Values estimated by a neural network for materials that may not exist (not calculations)

Crystal, Space group, Theory, Result
Rb2Al2O(OH)6, Aea2, "ML-r²SCAN, quasi-harmonic to first order", average linear CTE at 300 K (r2SCAN) 24.3 ppm/°C
orthorhombic PdS2(001)/GeSe2(100) (P4_2/mnm) junction, -, ML-r²SCAN+rVV10 with HSE06 band edges, VBO (PdS2 relative to GeSe2) 0.63 eV